In place of calculations or measurements, all entries below give a machine-learned model's estimate of what the named method would yield. Some random noise has been added.

Using ML-predicted r2SCAN, we find that the segregation energy (best interface site versus semiconductor bulk, negative values favour pile-up) for the nitrogen interstitial at the buried interface of Hf2La2O7-covered Si (001) (remark: an idealized interface; a learned potential made the glass) is -1.4 eV.
If you need the best-site segregation energy for bismuth substituting for Si at the plane of contact between WSi2 and SiGe (110) (remark: an idealized interface), ML-predicted r2SCAN gives -1.1 eV.
The table lists the ML-predicted r2SCAN segregation energy for tellurium at a site normally held by Si at the interface that SiGe (001) forms with Ga (remark: an idealized interface) as -2.21 eV.
The ML-predicted r2SCAN number for the dopant segregation energy of tin at a site normally held by Si at the buried interface of Sc (hcp)-covered Si (001) (remark: an idealized interface) is -1.0 eV.
The ML-predicted r2SCAN functional places the segregation energy (energy change on moving the dopant from inside the semiconductor to its most stable interface site) for a single arsenic atom replacing Si at the boundary between Si (110) and a film of HfZn2 (remark: an idealized interface) at about -0.8 eV.
[ML-predicted r2SCAN] The best-site segregation energy (interface minus semiconductor interior) for arsenic on the Si sublattice where PdGe meets Si (001) (remark: an idealized interface) is -1.0 eV.
Modelling carbon at an interstitial site at the HfGe2/Si (001) interface (remark: an idealized interface) with ML-predicted r2SCAN, one finds that the best-site segregation energy (interface minus semiconductor interior) is -2.7 eV.
Within the ML-predicted r2SCAN approximation, the best-site segregation energy for the Hf0.7Ga0.3O1.85/SiGe3 (001) interface with interstitial nitrogen (remark: an idealized interface; a learned potential made the glass) takes the value -2.04 eV.
When the sodium interstitial placed at the Zr5Si3-on-Si (111) interface (remark: an idealized interface) is treated with ML-predicted r2SCAN, the segregation energy (final minus initial energy as the dopant leaves the semiconductor interior for the best interface site) is -0.8 eV.
